Learned estimates of DFT results for known or invented materials (not simulated directly).

We ran ML-r²SCAN+rVV10 with HSE06 band edges on I4/mmm K2MgH4(001) on F-43m LuNiSb(110) and found that its valence offset (film less substrate) is -3.01 eV.
When Pd5Au7 in P2/m is calculated with ML-r2SCAN, the formation energy is -0.07 eV per atom.
We ran ML-r²SCAN+rVV10 on LaScO3(100) with a La(001) overlayer (remark: this method failed a lab check) and found that its work of separation is 1.49 J/m².
We ran ML-r²SCAN+rVV10 on Fm-3m LaBi(100) deposited on P3_121 BiPO4(10-10) (remark: this method failed a lab check) and found that its work of separation is 0.84 J/m².
When amorphous Ag0.03Sb0.06Te0.91 is calculated with ML-r²SCAN+rVV10 (remark: a learned potential made the glass), the formation energy is 0.11 eV/atom.
We ran ML-r2SCAN on trigonal I1 Mg1 O6 Tl1 in P312 and found that its predicted band gap is 1.03 eV.
We ran ML-r2SCAN on amorphous Sn0.21Te0.45Se0.34 (remark: a learned potential made the glass) and found that its static dielectric constant is 24.6.
When orthorhombic Nb3 O20 P3 U2 in Fddd is calculated with ML-r²SCAN+U, the hole mass is 30.4 m_e.